- GaCu14Pt3Au6 (Cmmm): ML-r2SCAN highest plasma frequency ωp in any direction 6.17 eV
- Co5Cu3Al18 (Cm): ML-r2SCAN highest plasma frequency ωp in any direction 3.57 eV
- La3Co2Ni7 (R-3m): ML-r2SCAN highest plasma frequency ωp in any direction 2.18 eV
- Hf4Mg3Zr3 (Cm): ML-r2SCAN highest plasma frequency ωp in any direction 2.72 eV
- Y3Al9Ni3Ag4As4 (Cm): ML-r2SCAN highest plasma frequency ωp in any direction 3.85 eV
- Mn19V3PtO40 (Amm2): ML-r2SCAN+U highest plasma frequency ωp in any direction 1.45 eV
- SrCa16AlAg3Pt4 (Cm): ML-r2SCAN highest plasma frequency ωp in any direction 2.28 eV
- Mg2AlSi2 (Ibam): ML-r2SCAN highest plasma frequency ωp in any direction 5.80 eV